Al₀.₇₅In₀.₂₅Sb/AlSb₀.₈₇₅P₀.₁₂₅ heterostructure on a (001) GaSb substrate | ML-HSE06+SOC (remark: this method failed a lab check) | Ev(In₀.₂₅Al₀.₇₅Sb) - Ev(AlP₀.₁₂₅Sb₀.₈₇₅): 0.3 eV
Sr₃Au₂Al₉ [Immm] | ML-r²SCAN | ωp: 3.7 eV
CaPdCuGe2 [I-4m2] | ML-r²SCAN | heat of formation: -0.6 eV/atom
Sr₆CaHf(BO₃)₆ [R3̄], substitutional chlorine impurity at the oxygen site | ML-r2SCAN with HSE06 band edges (remark: further charges may be stable) | (0/+1) level relative to the valence band maximum: 4.8 eV
amorphous Zn₀.₈La₀.₂O₁.₁/4H-SiC | ML-r2SCAN with hybrid band edges (remark: a learned potential made the glass; this method failed a lab check) | ΔEc (Zn₀.₈La₀.₂O₁.₁ minus 4H-SiC): -1.4 eV
glassy Ta₀.₆₆Ti₀.₂₇Sc₀.₀₇Ox | ML-r2SCAN+rVV10 (remark: a learned potential made the glass) | elastic modulus (E): 99 GPa
Au, Sc at infinite dilution | ML-r²SCAN | ΔH_sol (elemental solute reference): -2.5 eV
β-Ga₁.₅In₀.₅O₃/β-Ga₁.₇₅In₀.₂₅O₃ heterostructure on a (2̄01) β-Ga₂O₃ substrate | an ML model of a dielectric-dependent hybrid+SOC (remark: this method failed a lab check) | Ec(β-In₀.₂₅Ga₁.₇₅O₃) - Ec(β-In₀.₅Ga₁.₅O₃): 0.1 eV